# Learned estimates of DFT results for known or invented materials

## cubic double perovskite strontium zinc tungstate
ML-r²SCAN results
remark: without LO-TO splitting
highest phonon wavenumber at q = 0 (without LO–TO splitting): 862 cm^-1

## cubic ordered Cd0.75Zn0.25S in No. 215, indium incorporated on the cadmium sublattice (InCd)
ML-r2SCAN with HSE06 band edges results
remark: further charges may be stable
(+1/0) donor level above the valence band: 2.3 eV

## triclinic Cu2BaSiSe4 in No. 2
ML-r2SCAN+rVV10 results
predicted energy band gap: 1.5 eV

## orthorhombic TaCO4 in No. 60, (111) face
ML-r²SCAN results
valence band maximum below the vacuum level: 7.4 eV